Properties predicted by machine learning (not simulated directly)

monoclinic MgSrO$_2$ [C2/c, No. 15], temperature: 300 K | ML-r²SCAN | κ$_{lat}$ without phonon-isotope scattering: 3.9 W/mK
Ga2SiO5 [P21/m], at 300 K | ML-r²SCAN | κ$_{lat}$ without phonon-isotope scattering: 11.1 W/mK